Surrogate-model predictions

According to surrogate HSE06, Ag on Hf's site next to C on O's site in monoclinic HfO2 (P21/c) (remark: shallow levels aren't counted) has a (2−/−) CTL below the CBM of 1.93 eV. At the estimated HSE06 level, Y migration by the interstitial mechanism in Al2O3 (C2/m) (θ-phase, charge +3) shows a migration barrier of 1.42 eV.